Task: estimate the ML-r²SCAN+rVV10 result for Mg₃HgS₄ (magnesium mercury sulfide) (space group Pmn2₁).
Answer: vibrational free energy (1000 K) -344 meV/atom

Task: estimate the ML-r²SCAN+rVV10 result for K4Hg4Sb4Te3S9 (space group C2/c).
Answer: vibrational free energy (1000 K) -485 meV/atom

Q: What does ML-r²SCAN give for Sr₃ZnSb₂O₉ (space group P3̄m1)?
A: The vibrational free energy (1000 K) is -264 meV/atom.

Q: What does ML-r²SCAN give for Y(SeO3)F (space group P21/c)?
A: The vibrational free energy (1000 K) is -240 meV/atom.